{"formula": "Mn3In3HfSbO12", "sg": "P1, triclinic", "xc": "ML-r2SCAN+U", "estimated minimum direct energy gap [eV]": 1.2}
{"formula": "Y3VO6", "sg": "Ia-3, cubic", "xc": "ML-r2SCAN+U+rVV10", "estimated minimum direct energy gap [eV]": 1.7}
{"formula": "KAg3Zn2Cl8", "sg": "Pmn21, orthorhombic", "xc": "ML-HSE", "estimated minimum direct energy gap [eV]": 3.8}
{"formula": "Cs6I5F", "sg": "C2/m, monoclinic", "xc": "ML-r2SCAN+rVV10", "estimated minimum direct energy gap [eV]": 4.4}
{"formula": "Rb3Gd2Br6Cl3", "sg": "P-3m1, trigonal", "xc": "ML-HSE", "estimated minimum direct energy gap [eV]": 5.1}
{"formula": "LaYFe2O6", "sg": "Pna21, orthorhombic", "xc": "ML-r2SCAN+U", "estimated minimum direct energy gap [eV]": 2.6}
{"formula": "NiClCo3", "sg": "Cm, monoclinic", "xc": "ML-HSE", "estimated minimum direct energy gap [eV]": 0.9}
{"formula": "TiAsO5", "sg": "P212121", "xc": "ML-HSE", "estimated minimum direct energy gap [eV]": 3.1}
{"formula": "C2H3P5O2", "sg": "P21/c, monoclinic", "xc": "ML-r2SCAN+rVV10", "estimated minimum direct energy gap [eV]": 2.9}
{"formula": "SrAgCrSe3", "sg": "P21/m", "xc": "ML-r²SCAN", "estimated minimum direct energy gap [eV]": 0.7}
{"formula": "Mn3Be2Cr7Cd3S20", "sg": "P21/c, monoclinic", "xc": "ML-r²SCAN", "estimated minimum direct energy gap [eV]": 1.0}
{"formula": "CoW7(P2O7)8", "sg": "P-1, triclinic", "xc": "ML-r2SCAN+U", "estimated minimum direct energy gap [eV]": 1.2}
{"formula": "CaCdAg4O8", "sg": "P21/c, monoclinic", "xc": "ML-HSE", "estimated minimum direct energy gap [eV]": 2.3}
{"formula": "SrGa2O(BO3)2", "sg": "R32, rhombohedral", "xc": "ML-HSE", "estimated minimum direct energy gap [eV]": 5.9}
{"formula": "Na2CrPu3O12", "sg": "C2/m, monoclinic", "xc": "ML-r²SCAN", "estimated minimum direct energy gap [eV]": 0.6}
{"formula": "Ag3ScGa2S6", "sg": "I-4", "xc": "ML-HSE06+D3", "estimated minimum direct energy gap [eV]": 3.0}